Machine-learning estimates, not calculations

Within ML-r2SCAN meta-GGA, migration of the N interstitial in 3C-silicon carbide in No. 216 (charge state +2) is found to have a migration barrier of 2.46 eV.
Within ML-predicted r2SCAN meta-GGA, migration of the Mn interstitial in α-quartz germanium dioxide in No. 152 (charge state +1) is found to have a migration barrier of 0.32 eV.